Surrogate-model predictions for materials that may not exist (not calculations)

According to ML-r2SCAN+rVV10, amorphous Y54Lu41Ge5 oxide (remark: a learned potential made the glass) has a ρ of 6.8 g/cm³. According to ML-r²SCAN, melt-quenched amorphous Zr0.59Cu0.24Fe0.17 (remark: a learned potential made the glass) has a ρ of 7.1 g/cm³. At the ML-r2SCAN+rVV10 level, glassy Al0.55B0.38Si0.07O1.535 (remark: a learned potential made the glass) shows a ρ of 2.6 g/cm³. At the ML-r2SCAN+rVV10 level, glassy Lu0.49Zn0.26In0.25O1.37 (remark: a learned potential made the glass) shows a ρ of 7.9 g/cm³.